Learned estimates of DFT results for known or invented materials (not simulated directly).

compound, method, remark, ideal work of separation [J/m2]
2L-Th3TaAg8, ML-r²SCAN+rVV10, this method failed a lab check, 0.384
2L-BiOI, ML-r²SCAN+rVV10, this method failed a lab check, 0.270
2L-InBr, ML-r²SCAN+rVV10, this method failed a lab check, 0.326
bilayer Zn3In2S6, ML-r²SCAN+rVV10, this method failed a lab check, 0.501
2L-GeAs2Se4, ML-r²SCAN+rVV10, this method failed a lab check, 0.335
2L-HgCdSeCl, ML-r²SCAN+rVV10, this method failed a lab check, 0.343
2L-TaOsS4, ML-r²SCAN+rVV10, this method failed a lab check, 0.362
2L-HfNbS4, ML-r²SCAN+rVV10, this method failed a lab check, 0.325